Surrogate-model predictions

ML-estimated HSE06 predicts that As on Si's site next to C on Si's site in 3C-SiC has a binding energy (positive if they attract) (As_Si(+1) + C_Si(0) → As_Si–C_Si(+1)) of 0.04 eV.
surrogate HSE06 predicts that hafnium in place of one silicon atom next to sulfur on the oxygen site in alpha-quartz SiO2 (P3221) has a pair binding energy at total charge +2 of 1.87 eV.
ML-estimated HSE06 gives interstitial Fe next to interstitial Mn in wurtzite ZnO a reaction energy gain for Fe_i(+1) + Mn_i(+2) → Fe_i–Mn_i(+3) of -0.5 eV.
ML-predicted HSE06 predicts that substitutional sodium on the gallium sublattice next to interstitial lithium in β-Ga2O3 (C2/m) has a Fermi-level-dependent binding energy at mid-gap of 1.28 eV.
estimated HSE06 predicts that the first-neighbour pair formed by a single Al atom replacing Sn and substitutional Mg on the Sn site in rutile SnO2 has a binding energy (positive if they attract) (between neutral defects) of 1.01 eV.
ML-predicted HSE06 gives N on P's site next to interstitial Cr in zinc-blende GaP a pair binding energy (N_P(0) + Cr_i(+1) → N_P–Cr_i(+1)) of 0.29 eV.
ML-estimated HSE06 gives the V_Al-Cr_i complex in wurtzite AlN a reaction energy gain for v_Al(0) + Cr_i(+1) → v_Al–Cr_i(+1) of 4.63 eV.
ML-predicted HSE06 predicts that C occupying one As site as a nearest neighbour of interstitial H in zinc-blende GaAs has a binding energy (positive if they attract) (C_As(-1) + H_i(+1) → C_As–H_i(0)) of 1.36 eV.
ML-HSE06 gives the W-on-In substitution and a single Y atom replacing In on neighbouring sites in crystalline InGaZnO4, with Ga and Zn ordered in rows a binding energy (positive if they attract) (between neutral defects) of 0.11 eV.
surrogate HSE06 predicts that Se replacing an O atom beside a Lu_Hf substitution in monoclinic HfO2 has a complex binding energy, Lu_Hf(-1) + Se_O(+6) → Lu_Hf–Se_O(+5) of 1.71 eV.
ML-predicted HSE06 gives Be on Al's site next to Sc on Al's site in θ-Al2O3 a binding energy of the pair in charge state 0 of 0.15 eV.
estimated HSE06 predicts that a nearest-neighbor pair of a N_i interstitial and Al replacing a Si atom in diamond cubic Si (Fd-3m) has a binding energy (positive if they attract) (Al_Si(-1) + N_i(+1) → Al_Si–N_i(0)) of 1.15 eV.